Properties predicted by machine learning for real and hypothetical materials (not simulated directly)

We ran ML-r²SCAN on monoclinic La4CoSn2 [C2/m, monoclinic] and found that its bulk modulus is 44.9 GPa.

When monoclinic CaTaFe4Cu2Ge2 [Pm, monoclinic] is calculated with ML-r²SCAN, the bulk modulus is 116 GPa.

When Sn3EuO4 [Cmmm] is calculated with ML-r²SCAN+rVV10, the bulk modulus is 48.6 GPa.

When tetragonal ZrTi2Pd4Sb4 [I-42m, tetragonal] is calculated with ML-r²SCAN, the bulk modulus is 112 GPa.

When Ba3Sr3B2As2O6 [Pc] is calculated with ML-r²SCAN+rVV10, the bulk modulus is 57 GPa.

When SnTeS4 [P2/c] is calculated with ML-r²SCAN+rVV10, the bulk modulus is 30.3 GPa.

We ran ML-r²SCAN on cubic Zn3WS4 [P-43m, cubic] and found that its bulk modulus is 73 GPa.

When rhombohedral Rb7Ga(BF4)I7 [R3m, rhombohedral] is calculated with ML-r²SCAN+rVV10, the bulk modulus is 13.9 GPa.